At the ML-r²SCAN with HSE06 band edges level, a H atom occupying an O lattice site in AsNbO$_{5}$ [P4/n] (remark: further charges may be stable) shows a (+/0) thermodynamic transition level above the valence band edge of 3.8 eV.
According to ML-r²SCAN+rVV10, amorphous Mg49Ta28Ni19Hf4 oxide (remark: a learned potential made the glass) has a Young's modulus of 119 GPa.
According to ML-r²SCAN+rVV10, amorphous Zn75Se19Hf6 oxide (remark: a learned potential made the glass) has a dens. of 5.7 g/cc.
According to ML-r²SCAN+rVV10, Ag$_{3}$At$_{4}$Ga$_{3}$I$_{8}$ [I$\bar{4}$] (remark: without LO-TO splitting) has a highest Γ-point phonon frequency of 212 cm-1.
According to ML-DFT (r2SCAN), Sc8Mn3Pt3C2 [P4/mmm] has a shear modulus of elasticity of 60 GPa.
At the ML-DFT (r2SCAN) level, the Ti-Co-In compound Ti$_{2}$CoIn [C2/m] shows a bulk modulus B$_{0}$ of 115 GPa.
At the ML-DFT (r2SCAN) level, crystalline NbYN2 on amorphous HfO2 (remark: a learned potential made the glass) shows a work per unit area to separate the interface without relaxation of 2.4 J/m2.
At the ML-r²SCAN on a learned potential's paths level, Rh interstitial migration in Ni-Rh compound NiRh$_{3}$ [Pm$\bar{3}$m] (path: the easiest) shows an activation energy for migration of 0.4 eV.